# Approximate values from a learned model for real and hypothetical materials (not simulated directly)

- Cu3Mo/a-HfO2 interface: ML-DFT (r2SCAN) (remark: a learned potential made the glass) unrelaxed work of separation 1.41 J/m²
- crystalline Ru3Sc/a-Al2O3 interface: ML-DFT (r2SCAN) (remark: a learned potential made the glass) unrelaxed work of separation 3.40 J/m²
- Ti3Be/a-SiO2 interface: ML-DFT (r2SCAN) (remark: a learned potential made the glass) unrelaxed work of separation 3.33 J/m²
- Ta3Ru/a-ZrO2 interface, with 4.5 interfacial O atoms per nm²: ML-DFT (r2SCAN) (remark: a learned potential made the glass) unrelaxed work of separation 3.63 J/m²
- W3Cu/a-ZrO2 interface: ML-DFT (r2SCAN) (remark: a learned potential made the glass) unrelaxed work of separation 2.52 J/m²
- Ru3Pd/a-HfSiO4 interface: ML-DFT (r2SCAN) (remark: a learned potential made the glass) unrelaxed work of separation 0.86 J/m²
- crystalline HfZrC2/a-Al2O3 interface: ML-DFT (r2SCAN) (remark: a learned potential made the glass) unrelaxed work of separation 1.50 J/m²
- crystalline Ba3VC4/a-Al2O3 interface: ML-DFT (r2SCAN) (remark: a learned potential made the glass) unrelaxed work of separation 2.20 J/m²
- Co3Rh/a-HfSiO4 interface, with 2 interfacial O atoms per nm²: ML-DFT (r2SCAN) (remark: a learned potential made the glass) unrelaxed work of separation 1.25 J/m²
- Tc3Ru/a-HfO2 interface, with 7 interfacial O atoms per nm²: ML-DFT (r2SCAN) (remark: a learned potential made the glass) unrelaxed work of separation 2.55 J/m²
- GaZr on amorphous SiO2: ML-DFT (r2SCAN) (remark: a learned potential made the glass) unrelaxed work of separation 1.08 J/m²
- crystalline Be3BaC4/a-Al2O3 interface: ML-DFT (r2SCAN) (remark: a learned potential made the glass) unrelaxed work of separation 2.16 J/m²
- RuW on amorphous HfSiO4: ML-DFT (r2SCAN) (remark: a learned potential made the glass) unrelaxed work of separation 1.39 J/m²
- crystalline Ti3Ta/a-HfO2 interface, with 2 interfacial O atoms per nm²: ML-DFT (r2SCAN) (remark: a learned potential made the glass) unrelaxed work of separation 4.19 J/m²
- PtTa on amorphous Al2O3 with 2 O/nm² between them: ML-DFT (r2SCAN) (remark: a learned potential made the glass) unrelaxed work of separation 2.63 J/m²
- Be3Nb/a-ZrO2 interface: ML-DFT (r2SCAN) (remark: a learned potential made the glass) unrelaxed work of separation 3.36 J/m²